formula  theory  remark  ΔVt [V]
SiO2/HfO2 (amorphous, oxide dipole layer with Ag/Y = 50/50)  ML-r2SCAN  a learned potential made the glass; this method failed a lab check; the HfO2 is largely crystalline  -0.855